Crystal & Symmetry & System & Theory & Result \\
\hline
Li$_2$LaBi$_3$Mo$_2$O$_{12}$ & Pnma, orthorhombic & - & ML-r2SCAN & normalized volume derivative of the magnetic moment, (V/M)(dM/dV) 0.29 \\
HoIrGe & Pnma, orthorhombic & - & ML-r2SCAN & 44 component of the elastic stiffness tensor in Voigt notation 93.9 GPa \\
LaNi$_4$Pd & F$\bar{4}$3m, cubic & - & ML-r2SCAN & μ_0M_s 0.240 T \\
Mn$_4$Pd$_5$Pt$_4$ & P$\bar{4}$3m, cubic & - & ML-r2SCAN & cohesive energy (E$_{coh}$) 4.75 eV per atom \\
CaCo$_2$Tc$_3$Br$_{18}$ & P$\bar{1}$, triclinic & - & ML-r2SCAN+U+rVV10 & electron effective mass for density of states calculations 7.0 mₑ \\
SiGe (90.625% Ge)/GeSn (3.125% Sn), strained to GaAs (001) & - & - & ML-HSE06 + spin-orbit coupling & predicted E$_g$(Ge$_{0.96875}$Sn$_{0.03125}$) 0.569 eV \\
Li$_5$Fe$_4$Hg$_2$As$_6$ & P2, monoclinic & - & ML-r2SCAN & predicted E$_g$^SOC 0.04 eV \\
BaLu2O4 & Pnma & (100) surface & ML-r2SCAN & scalar surface stress ½ Tr f (positive if tensile) 0.70 N/m \\
Sr$_2$Pd$_3$AsSb$_4$ & P$\bar{4}$m2, tetragonal & - & ML-r2SCAN & electrical resistivity times electron MFP 23.3 ×10⁻¹⁶ Ω m² \\
HfRe3 & Pm-3m & - & ML-r2SCAN & cell volume per atom 15.8 Å³/atom \\
Mg$_4$PtTi$_2$O$_{10}$ & Cmce, orthorhombic & absolute temperature 300 K & ML-r2SCAN & κ-weighted median phonon speed 3.88 km s⁻¹ \\
Sr$_6$Sb$_3$As & P2$_1$/c, monoclinic & absolute temperature 300 K & ML-r2SCAN & 90% quantile of the κ$_L$-weighted phonon frequency distribution 103 cm-1 \\
KInSn$_6$I$_8$ & Pmma, orthorhombic & - & ML-r2SCAN + spin-orbit coupling & spin splitting of the valence band 0.00 meV \\
Nb$_3$Ti$_4$ & Pbcn, orthorhombic & - & ML-r2SCAN & cell volume per atom 17.6 Å³/atom \\
C$_{10}$H$_{12}$Br$_2$N$_2$ & P$\bar{1}$, triclinic & - & ML-r2SCAN+rVV10 & energy of the next conduction band above the lowest one 0.06 eV \\
body-centered cubic Mo (110) with a tetragonal TaP (001) overlayer & - & - & ML-r2SCAN+rVV10 & Φ(TaP) − Φ(Mo) -0.14 eV \\